ML-r2SCAN and HSE06 gives IrVBaO6 [P-31c, #163] a low-frequency dielectric constant of 22.0.

ML-r²SCAN gives SbC2O7 [P21/c] a low-frequency dielectric constant of 6.9.

ML-r²SCAN gives NbBiCa2O6 [R3, #146] a low-frequency dielectric constant of 29.3.

ML-r²SCAN gives CaAlFe3O7 [Cmme] a low-frequency dielectric constant of 17.7.